Machine-learning estimates for possibly hypothetical materials (not calculations):

When Nb in Au at 900 K is calculated with ML-DFT-r2SCAN, the free energy of grain boundary segregation is -0.2 eV.

We ran ML-r²SCAN+rVV10 on the beryllium sulfide (100)/Ga3PO7(11-20) interface (remark: this method failed a lab check) and found that its interface separation energy is 2.2 J/m².